## SbBr3 [C2/m]
ML-r2SCAN+rVV10 and r2SCAN results
average LO phonon energy: 19.0 meV

## Rb3Mn2Cl9 [R-3c]
ML-r2SCAN+rVV10 and r2SCAN results
average LO phonon energy: 20.0 meV

## gallium iron cobalt nitride (Ga<sub>14</sub>FeCoN<sub>16</sub>) [Cm, No. 8]
ML-r2SCAN results
average LO phonon energy: 81.6 meV

## calcium tin arsenide (CaSnAs<sub>2</sub>) [I-42d, No. 122]
ML-r2SCAN results
average LO phonon energy: 23.8 meV

## RbTiP<sub>2</sub>H<sub>3</sub>C<sub>2</sub>O<sub>5</sub> [P2<sub>1</sub>/m, No. 11]
ML-r2SCAN results
average LO phonon energy: 54.7 meV

## KTbP4S12 [P21]
ML-r2SCAN results
average LO phonon energy: 23.2 meV

## H23C9N6 [Pmm2]
ML-r2SCAN results
average LO phonon energy: 52.4 meV

## CdTe [P63mc]
ML-r2SCAN+rVV10 and r2SCAN results
average LO phonon energy: 20.8 meV